Na2Se (Fm-3m), La on Na's site, in the growth that favours it most | ML-r2SCAN+rVV10 with HSE06 band edges (remark: further charges may be stable) | energy of defect formation with the Fermi level at the gap centre: -0.24 eV
InSe (R3m), N on Se's site, in the growth that favours it most | ML-r2SCAN+rVV10 with HSE06 band edges (remark: further charges may be stable) | energy of defect formation with the Fermi level at the gap centre: 2.34 eV
YF3 (#62), substitutional Mg on the Y site | an ML model of the study of a defect (r2SCAN, against HSE06's band edges) (remark: further charges may be stable) | E_f(defect) at EF = (EV + EC)/2 for the most favorable chemical potentials: -1.07 eV
MgHgSn2As4 (#82), substitutional Al on the Sn site, growth conditions most conducive to defect formation | ML-r2SCAN+rVV10 with HSE06 band edges (remark: further charges may be stable) | energy of defect formation with the Fermi level at the gap centre: 0.67 eV
BaZr(BO3)2 (#148), native Zr interstitial, growth conditions most conducive to defect formation | ML-r2SCAN+rVV10 with HSE06 band edges (remark: further charges may be stable) | energy of defect formation with the Fermi level at the gap centre: 1.56 eV
SrCaZn2As3 (#12), Pd interstitial | an ML model of the study of a defect (r2SCAN, against HSE06's band edges) (remark: further charges may be stable) | E_f(defect) at EF = (EV + EC)/2 for the most favorable chemical potentials: 1.29 eV
BaCe2CoS5 (I4/mcm), interstitial H, in the growth that favours it most | ML-r2SCAN with HSE06 band edges (remark: further charges may be stable) | energy of defect formation with the Fermi level at the gap centre: 1.26 eV